These calculated values have been blurred a little, so none is exact.

The approximate r²SCAN+rVV10 with HSE06 band edges data give the electron barrier from the lower sheet into the upper for PtSeS on Mo0.75W0.25Te2 as -0.52 eV.
With exchange and correlation described by approximate HSE06, the segregation energy (from the interior of Si) for the Si0.75Ge0.25/Si(001) heterostructure with an interfacial Ge or Si atom replaced by Bi (sheet concentration of 1.69×10¹⁴ atoms/cm²) (remark: the alloy is an ordered stand-in) is -0.06 eV.
System: B_i migration in bcc Ta; functional: approximate r2SCAN; migration barrier (in all three dimensions): about 0.45 eV.
For interstitial H complexed with a Sr-for-Zr substitution in baddeleyite (ZrO2) (remark: the host may rearrange around Sr_Zr–H_i(+1)), the metastable transition level below conduction band (+1/0) expected from approximate HSE06 is about 3.69 eV.
The value we adopt for the approximate HSE06 binding energy (positive if they attract) (between neutral defects) of a Hf-for-Al substitution complexed with a F-for-O substitution in rhombohedral perovskite LaAlO3 is -0.84 eV.
For the binding energy (positive if they attract) (Sn_Ga(+1) + F_i(0) → Sn_Ga–F_i(+1)) for interstitial F complexed with a Sn-for-Ga substitution in InGaZnO4 (P2/m, ordered alloy) (remark: F_i can rearrange into a lower defect), the approximate PBE0 value is about 0.73 eV.
For S for Si in plane 2 (site 4, with 1 Co and 4 Si as neighbours) at a contact of amorphous Co0.50Si0.50 on Si, sample 2, the shift of the electron barrier expected from approximate r²SCAN (VASP, relaxed) is -0.58 eV.
